Properties predicted by machine learning for materials that may not exist (not calculations)

Q: What does ML-r2SCAN+rVV10 give for tetragonal ditantalum boride (211) deposited on hexagonal zirconium(0001) (remark: this method failed a lab check)?
A: The work of separation (WoS) is 4.51 J/m².

Q: What does ML-r2SCAN+rVV10 give for cubic TbMg(110) deposited on hexagonal molybdenum diselenide (0001) (remark: this method failed a lab check)?
A: The work of separation (WoS) is 1.09 J/m².

Q: What does ML-r2SCAN+rVV10 give for Fm-3m Pt(100) on Fm-3m TmN(100) (remark: this method failed a lab check)?
A: The work of separation (WoS) is 2.64 J/m².

Q: What does ML-r2SCAN+rVV10 give for tetragonal zirconium silicon selenide (001) deposited on cubic cobalt(111) (remark: this method failed a lab check)?
A: The work of separation (WoS) is 1.54 J/m².